U2GeH4O10 is known to have a room-temperature ML-estimated heat of formation of -2.2 eV/atom.